Approximate values from a learned model for materials that may not exist.

crystal & space group & theory & CB1–CB2 separation within the CBM spin channel [eV] \\
\hline
YbOsAt3 & Pm-3m & ML-DFT (r2SCAN) & 0.2 \\
Ca2NiNpF8 & I-4 & ML-DFT (r2SCAN) & 0.1 \\
BaV10O15 & Cmce & ML-r²SCAN+U & 0.0 \\
Mg2FeAs2O6 & C2/m & ML-r²SCAN+U & 0.3 \\
AgCe(SO4)2 & P-3 & ML-r²SCAN+U & 0.0 \\
K$_3$Sc$_2$CeS$_6$ & #12 & ML-r²SCAN+rVV10 & 0.1 \\
NaFe$_4$W$_5$O$_{20}$ & #2 & ML-r²SCAN+U & 0.0 \\
KMn$_3$(P$_2$O$_7$)$_2$ & #14 & ML-r²SCAN+U & 0.5 \\
Ni(NH$_3$)$_2$C$_2$O$_4$ & #15 & ML-r²SCAN+U+rVV10 & 0.1 \\
BaCu$_2$V$_2$O$_8$ & #2 & ML-DFT (r2SCAN) & 0.0 \\
LiCdCoF6 & C2/c & ML-r²SCAN+U & 0.0 \\
CsLiU$_2$S$_5$ & #140 & ML-DFT (r2SCAN) & 0.0 \\
Mn2Bi4Si5O18 & Cccm & ML-r²SCAN+U & 0.2 \\
KSrNpS4 & I4mm & ML-r²SCAN+rVV10 & 0.0 \\
CdMnO$_2$Cl & #63 & ML-r²SCAN+U & 0.2 \\
LiCrPb$_2$O$_6$ & #15 & ML-r²SCAN+U & 0.7 \\
Cs7Na14Li4Pu7I45Br & Ima2 & ML-r²SCAN+rVV10 & 0.0 \\
HoUO$_4$ & #166 & ML-r²SCAN+U & 0.1 \\
SnVCl$_4$ & #12 & ML-r²SCAN+U+rVV10 & 0.5 \\
BaNa$_2$Fe$_3$Co$_2$S$_8$ & #2 & ML-DFT (r2SCAN) & 0.0 \\
KMgVF6 & P21 & ML-r²SCAN+U & 0.1 \\
AgGaCr$_4$Se$_8$ & #144 & ML-DFT (r2SCAN) & 0.2 \\
Sr$_3$Co$_6$Mo$_2$P$_6$O$_{27}$ & #2 & ML-r²SCAN+U & 0.0 \\
HgMoF$_6$ & #12 & ML-r²SCAN+U & 1.3 \\